Machine-learning estimates, not calculations

According to surrogate r2SCAN+rVV10, tetragonal FePd (101) grown on tetragonal CuAl2 (101) has a work of interfacial separation of 3.2 J/m2.

According to surrogate r2SCAN+rVV10, P63/mmc Mg(0001) on P-3m1 ZrSe2(0001) (remark: this method failed a lab check: work of separation) has a work of interfacial separation of 0.7 J/m2.

According to surrogate r2SCAN+rVV10, Fm-3m LaBi(100) on P4/mcc TaTe4(100) has a work of interfacial separation of 0.7 J/m2.

According to surrogate r2SCAN+rVV10, tetragonal Ti5Si4 (001) grown on cubic V3Sb (110) has a work of interfacial separation of 4.9 J/m2.